Estimates, from a fitted model

Columns: ML-estimated band gap [electronvolts]; ML-estimated atomic volume Ω [Å³]
Sm0.6Yb0.4ScO3 3.92 12.45
Ca$_{0.08}$Mg$_{1.92}$Si 0.82 21.5
monoclinic CoPdSe$_4$ [P2/m] 0.45 18.63
Ga$_{0.95}$Fe$_{0.05}$F$_3$ 5.41 11.77
Na2Cd3Sn4S10 1.80 22.8
Ba$_2$La$_{0.9}$Sr$_{0.1}$NbO$_6$ 3.98 15.97
Bi$_{1.2}$Sb$_{0.8}$Se$_3$ 0.80 27.7
RbCuZr0.8Ti0.2Se3 0.74 24.8
Ag$_2$SnS$_{2.32}$Se$_{0.68}$ 1.42 24.5
Na$_2$CdS$_2$ 2.85 22.8
Cs6Eu3Zn6As8 0.87 30.2
In$_{1.7}$Ag$_{0.3}$S$_{2.9}$ 1.78 22.6
CdAg$_2$SnSe$_4$ 1.05 27.4
TiPSBr7 2.04 32.1
Eu0.9Ba0.1O 1.22 17.50
OsAsSe 0.99 17.49